Task: estimate the ML-r²SCAN+rVV10 result for glassy YHfSrOxNy (Y:Hf:Sr = 56:36:8, O:N = 50:50) (remark: a learned potential made the glass).
Answer: Young's modulus (Y) 111 GPa